Estimated by a model fitted to DFT

Compound & System & Theory & Remark & Result \\
\hline
silicon & complex of a Si vacancy and a Ni interstitial & estimated HSE06 & shallow levels aren't counted & 0/-1 ionization level above the VBM 0.57 eV \\
hexagonal La2O3 & Br_O-Mg_La complex & estimated HSE06 & shallow levels aren't counted & (+2/0) level measured from the valence band maximum 0.84 eV \\